Crystal	Space group	Method	Surface energy [J/m²]
(101) AuPt$_{2}$Sr$_{2}$ surface	C2/c	ML-r²SCAN	0.81
(010) ZnAs$_{2}$ surface	Imm2	ML-r²SCAN	0.53